Properties predicted by machine learning for possibly hypothetical materials (not simulated directly).

When La9ZnIn5Cu12Sn9 (space group No. 115) is calculated with ML-r²SCAN, the Drude plasma energy ħΩ_p is 2.99 eV. When B-type pentoxide-structured Ta2O5(111) covered by Re(0001) is calculated with ML-r2SCAN+rVV10 with HSE06 band edges, the Schottky barrier Φ_n is 1.10 eV. When the (100) facet of Rb2MoSe4 (space group No. 62) (from the bulk band edges) is calculated with ML-HSE, the ionisation energy is 5.19 eV. We ran ML-r2SCAN+rVV10 with HSE06 band edges on bismite-structured Bi2O3(010) covered by Cr(110) and found that its Schottky barrier Φ_n is 0.90 eV. We ran ML-r2SCAN+rVV10 on C9H12N4O3 (space group No. 2) and found that its estimated VBM–CBM gap is 2.96 eV. When B16H10BrFO (space group P-1) is calculated with ML-r2SCAN+rVV10, the electron effective mass m* is 5.1 m0. When InSe(0001) [P6_3/mmc]/RbCl(100) is calculated with ML-r2SCAN+rVV10 (remark: this method failed a lab check), the ideal work of separation (W_sep) is 0.18 J/m^2. When the (102) surface of LaPdAsGe (space group P4/nmm) is calculated with ML-RPBE, the ΔE_ads(CO) at the RPBE level is -0.54 eV.